Machine-learning estimates, not calculations

According to estimated r2SCAN+rVV10, the Tl(0001)/Ta-terminated Ta2AlC(0001) interface (remark: this method has passed no lab check, and failed one on pairs that react) has a work of separation of 2.2 J/m².